Values estimated by a neural network:

| Crystal | Symmetry | Theory | Remark | Result |
|---|---|---|---|---|
| CsY3U3Ti5N12 | P3m1 | ML-r2SCAN | - | bulk modulus 176 GPa |
| two-layer RuSe$_2$ | - | ML-r2SCAN+rVV10 | this method failed a lab check | work of separation 0.435 J/m² |
| Ti-Ni-La-Si glass (34 at.% Ni, 22 at.% La and 8 at.% Si, balance Ti) | - | ML-r2SCAN | a learned potential made the glass | density 6.22 g/cm³ |
| amorphous Sr47Co37La16 oxide | - | ML-r2SCAN | a learned potential made the glass | static dielectric constant 14.7 |